These calculated values have been blurred a little, so none is exact

Q: What does approximate HSE06 give for the Mg_Si-V_O complex in α-quartz SiO2?
A: The thermodynamic charge transition level (+1/0) from the valence band is 1.46 eV.

Q: What does approximate HSE06 give for W substituting for Hf and C substituting for O side by side in monoclinic HfO2 (remark: the host may rearrange around C_O–W_Hf(+8); C_O–W_Hf(+8) may not be converged; C_O–W_Hf can rearrange into a lower defect; the host may rearrange around C_O(+6); C_O(+6) may not be converged)?
A: The binding energy (attraction positive) for C_O(+6) + W_Hf(+2) → C_O–W_Hf(+8) is -2.43 eV.

Q: What does approximate HSE06 give for a single N interstitial immediately neighbouring one O atom in place of a host N atom in 2H-AlN (remark: O_N–N_i(-2) has rearranged away from the named sites)?
A: The binding energy evaluated at the conduction band's bottom is 3.4 eV.

Q: What does approximate HSE06 give for Mg substituting for Si paired with a C interstitial in 4H-SiC (remark: Mg_Si–C_i can rearrange into a lower defect)?
A: The binding energy (attraction positive) for Mg_Si(-1) + C_i(+2) → Mg_Si–C_i(+1) is 2.56 eV.

Q: What does approximate r2SCAN give for Pd(i) in charge state +2 in Al2O3 in R-3c (corundum, unpaired electrons: 2) (remark: If the spin changes on the way, to 0 unpaired electrons, the barrier in r2SCAN could be as low as 2.42 eV; If the spin changes on the way, to 0 unpaired electrons, the barrier in HSE06 could be as low as 2.41 eV)?
A: The activation energy for migration (in all three dimensions) is 3.47 eV.

Task: estimate the approximate HSE06 result for Al substituting for Si paired with a missing Si atom in silicon.
Answer: binding energy of the +1 complex 1.79 eV

Q: What does approximate r2SCAN give for the +2 state of Ni on interstitial sites in wurtzite GaN (unpaired electrons: 2)?
A: The migration barrier (within the (0 0 1) plane) is 1.96 eV.

Task: estimate the approximate HSE06 result for a nearest-neighbor pair of a hydrogen interstitial and carbon on the sulfur site in molybdenite (MoS2) in P63/mmc.
Answer: charge-conserving binding energy for C_S(-1) + H_i(0) → C_S–H_i(-1) 3.51 eV

Task: estimate the approximate HSE06 result for the C-on-Si substitution and P at a site normally held by Si side by side in SiGe, ordered as zinc blende (the real alloy is random) (remark: C_Si–P_Si(+1) can rearrange into a lower defect; C_Si(0) can rearrange into a lower defect; P_Si(+1) can rearrange into a lower defect).
Answer: binding energy (Fermi level at the conduction band's bottom) 0.08 eV

Task: estimate the approximate HSE06 result for interstitial H next to interstitial H in β-Si3N4.
Answer: (0/-2) level measured from the valence band maximum 5.3 eV

Task: estimate the approximate HSE06 result for a complex of fluorine at an oxygen site and fluorine on the oxygen site in orthorhombic Si2N2O.
Answer: 0/-2 charge-state transition energy above the VBM 4.29 eV

Q: What does approximate HSE06 give for a complex of interstitial O and interstitial O in β-Ga2O3 (remark: O_i–O_i(-4) may not be converged)?
A: The binding energy when E_F lies at the conduction band's bottom is -0.17 eV.

Task: estimate the approximate HSE06 result for a V_La vacancy beside a N atom occupying an O site in hexagonal La2O3.
Answer: -3/-4 thermodynamic level (from VBM) 3.42 eV

Q: What does approximate HSE06 give for Sn on the Ga sublattice and the In vacancy side by side in InGaZnO4 in P2/m (an ordered alloy) (remark: Sn_Ga–v_In(-2) can rearrange into a lower defect; Sn_Ga–v_In can rearrange into a lower defect)?
A: The binding energy at E_F = mid-gap is 0.72 eV.

Task: estimate the approximate HSE06 result for S on Ge's site next to Si on Ge's site in germanium.
Answer: defect-pair binding energy for S_Ge(+2) + Si_Ge(0) → S_Ge–Si_Ge(+2) 0.12 eV

Task: estimate the approximate HSE06 result for P on the Si sublattice and one P atom in place of a host Si atom side by side in hafnon, HfSiO4.
Answer: binding energy when E_F lies at the valence band's top -0.31 eV

Q: What does approximate HSE06 give for Be in place of one C atom next to Mg on the C site in diamond?
A: The +1/0 thermodynamic level (from VBM) is 0.53 eV.

Task: estimate the approximate r2SCAN result for N on interstitial sites with charge -3 in BeO in P63mc (wurtzite).
Answer: diffusion barrier (in all three dimensions) 2.73 eV

Q: What does approximate HSE06 give for Ge on In's site next to Zn on In's site in bixbyite In2O3?
A: The transition level above valence band (+1/0) is 0.86 eV.

Q: What does approximate HSE06 give for the 0 state of Pt in interstitial configuration in ZnO (wurtzite)?
A: The migration energy (within the (0 0 1) plane) is 1.95 eV.

Task: estimate the approximate HSE06 result for N occupying one Te site immediately neighbouring N substituting for Te in zinc-blende ZnTe (remark: the host may rearrange around N_Te–N_Te(+2)).
Answer: transition level for +2/-2 relative to the VBM 0.31 eV

Q: What does approximate HSE06 give for Y at a site normally held by Hf in the first coordination shell of substitutional Mg on the Hf site in HfZrO4 in Pc (an ordered alloy) (remark: Mg_Hf–Y_Hf can rearrange into a lower defect; the host may rearrange around Mg_Hf(0))?
A: The energy released by the reaction Mg_Hf(0) + Y_Hf(-1) → Mg_Hf–Y_Hf(-1) is 0.9 eV.

Q: What does approximate HSE06 give for a complex of H at an interstitial site and substitutional La on the Zr site at nearest-neighbour separation in ZrSiO4 in I41/amd?
A: The binding energy for La_Zr(+1) + H_i(+1) → La_Zr–H_i(+2) is 0.35 eV.

Q: What does approximate HSE06 give for arsenic substituting for boron paired with arsenic substituting for boron in cubic BAs in F-43m?
A: The binding energy for As_B(+1) + As_B(+2) → As_B–As_B(+3) is -1.32 eV.

Q: What does approximate HSE06 give for Sn substituting Ge and migrating via a Ge vacancy carrying total charge -4 in rutile GeO2?
A: The kinetic barrier to long-range diffusion (along [0 0 1]) is 3.66 eV.

Q: What does approximate HSE06 give for the nearest-neighbour pair of H at an interstitial site and O substituting for F in fluorite CaF2?
A: The energy gain upon O_F(-1) + H_i(-1) → O_F–H_i(-2) is -0.11 eV.

Task: estimate the approximate r2SCAN result for As migration by the interstitial mechanism in TiO2 in P42/mnm (rutile, charge +5) (remark: The test that the top is a first-order saddle didn't settle).
Answer: rate-limiting migration barrier (along [0 0 1]) 0.4 eV

Task: estimate the approximate HSE06 result for Mg substituting for Ga and a vacancy on the Ga sublattice side by side in zinc-blende GaP (remark: Mg_Ga–v_Ga can rearrange into a lower defect).
Answer: position of the -3/-4 level above the VBM 1.7 eV

Task: estimate the approximate HSE06 result for the nearest-neighbour configuration of La substituting for Zr and substitutional C on the O site in monoclinic ZrO2 in P21/c.
Answer: transition level above valence band (0/-1) 2.96 eV